Task: estimate the ML-r2SCAN+rVV10 with HSE06 band edges result for hexagonal LiPd (10-11) on tetragonal InGaSb2 (100) [zincblende (110)] (remark: this method failed a lab check).
Answer: electron barrier height -0.04 eV

Task: estimate the ML-r2SCAN+rVV10 result for amorphous In46Sn26P14Cr14 oxide (remark: a learned potential made the glass).
Answer: density ρ 5.85 g/cm3

Task: estimate the ML-DFT-r2SCAN result for CaPdAsO6 (P312).
Answer: heat of formation -1.45 eV atom⁻¹

Q: What does ML-DFT-r2SCAN give for neutral V(Ag) in Ag2As4O11 (C2/m) (Ag-rich)?
A: The formation energy E_f is 0.84 eV.

Task: estimate the ML-DFT-r2SCAN result for K2RuF6 (P6_3mc).
Answer: heat of formation -2.61 eV atom⁻¹

Task: estimate the ML-r2SCAN with HSE06's shift result for amorphous As20Ga80 (remark: a learned potential made the glass; this method failed a lab check).
Answer: predicted optical band gap (Tauc) 0.92 eV

Q: What does ML-r2SCAN with HSE06 band edges give for Tb vacancy in Tb2HfZrSc2Se10 (P21) (in the growth that favours it most) (remark: further charges may be stable)?
A: The formation energy with the Fermi level at midgap is 1.21 eV.

Q: What does an ML model of a dielectric-dependent hybrid + spin-orbit coupling give for CaSnO3/PbZr0.5Sn0.5O3, strained to BaSn0.5Ge0.5O3 (001) (remark: this method failed a lab check)?
A: The valence band discontinuity ΔE_v (positive if higher in the first layer) is -1.34 eV.